Machine-learning estimates, not calculations

A Be_Zn substitution next to an O vacancy in wurtzite ZnO (space group P63mc) was studied in estimated HSE06, where its equilibrium binding energy at the valence band's top equals 0.52 eV.

A N atom at an interstitial site beside a F interstitial in wurtzite GaN (space group P63mc) was studied in estimated HSE06, where its binding energy (positive if they attract) (between neutral defects) equals 2.4 eV.

Within ML-predicted HSE06, the Fe_Hf-Sn_Hf pair in monoclinic HfO2 (space group P21/c) is found to have a binding energy associated with Fe_Hf(+1) + Sn_Hf(+1) → Fe_Hf–Sn_Hf(+2) of -0.08 eV.

The F_i-Li_i complex in alpha-Ge was studied in ML-predicted HSE06, where its binding energy (positive if they attract) (F_i(-1) + Li_i(+1) → F_i–Li_i(0)) equals 0.55 eV.